# Machine-learning estimates (not first-principles results)

Compound & Symmetry & System & Functional & Remark & Result \\
\hline
F6K3NbO & P63/mmc & (10-11) surface, from the bulk band edges & ML-HSE06 & - & ionization energy 7.50 eV \\
F2Gd2IO3Y & P4/nmm & - & ML-r2SCAN+rVV10 & - & shear modulus μ 38.1 GPa \\
HLi5O12W3 & P-1 & (010) surface & ML-r2SCAN+rVV10 & - & γ_surf 0.39 J m-2 \\
W(100) contact to monolayer ZrNCl & - & - & ML-r2SCAN+rVV10 & - & unrelaxed interfacial cleavage energy 1.16 J m-2 \\
NiTi3Zn2 & P-3m1 & - & ML-r2SCAN+rVV10 & - & shear modulus μ 48.2 GPa \\
CuTe2Y & P3m1 & substitutional zinc on the yttrium site & ML-r2SCAN+rVV10 with HSE06 band edges & further charges may be stable & charge-state transition level (0/-) referenced to the VBM 0.00 eV \\
melt-quenched amorphous 41.2Al2O3–52.9PbO–5.9Ga2O3 (mol%) & - & - & ML-r2SCAN+rVV10 & a learned potential made the glass & dens. 5.58 g/cc \\
YScO3/Sr0.5Pb0.5Sn0.5Ti0.5O3 heterojunction, strained to Ba0.5Pb0.5TiO3 (001) & - & - & an ML model of a dielectric-dependent hybrid+SOC & this method failed a lab check & conduction-band edge of Sr0.5Pb0.5Sn0.5Ti0.5O3 above that of YScO3 -2.15 eV \\
MgRu3 & Imm2 & - & ML-r2SCAN & - & shear modulus μ 106 GPa \\
AgInSnSe4 & I-4 & (103) surface & ML-r2SCAN+rVV10 & - & γ_surf 0.58 J m-2 \\
CuH3Ta2 & Cc & - & ML-r2SCAN & - & predicted energy gap 0.00 eV \\
Ge4N2Zn & Cmcm & (130) surface & an ML model of the study of adsorption in HSE06 (starting from r2SCAN's structures) & - & adsorption energy E_ads of Cl at the HSE06 level -1.08 eV \\
BiNb2S8Sb & P21 & - & ML-HSE06 & - & predicted energy gap 1.05 eV \\
AlIrMgSr & P4/nmm & - & ML-r2SCAN & - & electrical resistivity at 300 K 17.7 μΩ cm \\
Ti3C2Cl2 contact to monolayer h-BN & - & - & ML-r2SCAN+rVV10 & - & unrelaxed interfacial cleavage energy 0.26 J m-2 \\
GeSe32Te7Zr8 & C2/m & - & ML-LDA & - & shear modulus μ 18.3 GPa \\
stack with a mixed oxide of gallium (50%) and thallium (50%) between amorphous SiO2 and amorphous HfO2 & - & - & ML-r2SCAN & a learned potential made the glass; this method failed a lab check; the HfO2 is largely crystalline & threshold voltage shift -0.747 V \\
AlTa2W2 & C2/m & - & ML-r2SCAN & - & bulk modulus B 223 GPa \\
monoclinic Ba3P14(010)/tetragonal BaAl2Te4(100) interface & - & - & ML-r2SCAN+rVV10 with HSE06 band edges & - & valence-band edge of Ba3P14 above that of BaAl2Te4 -0.08 eV \\
Na on a diamond(110) substrate & - & - & ML-r2SCAN with HSE06 band edges & this method failed a lab check & n-SBH 3.69 eV \\
chalcopyrite CuBS2(110) contacted by δ-Ni2Si(100) & - & - & ML-r2SCAN+rVV10 with HSE06 band edges & this method failed a lab check & n-SBH 1.51 eV \\
RbHS2O & P21 & - & ML-r2SCAN & without LO-TO splitting & highest optical phonon frequency at Γ 3432 1/cm \\
β-Ga2O3/β-Ga0.75Al1.25O3 heterojunction, strained to β-Al0.25In0.25Ga1.5O3 (001) & - & - & an ML model of a dielectric-dependent hybrid+SOC & this method failed a lab check & conduction-band edge of β-Al1.25Ga0.75O3 above that of β-Ga2O3 1.06 eV \\
B12MoScSi4 & P6/mmm & (10-16) surface & ML-r2SCAN & - & γ_surf 1.88 J m-2 \\